# Estimates from a network trained on simulations (not calculations)

FeSn3Sb4 (R3m) was studied in ML-r²SCAN+rVV10, where its dip reflectance equals 48.5 %.